Formula & Space group & Method & Shear modulus [GPa] \\
\hline
GeTeAs5Rh10Au & Pc & ML-r2SCAN+rVV10 & 58 \\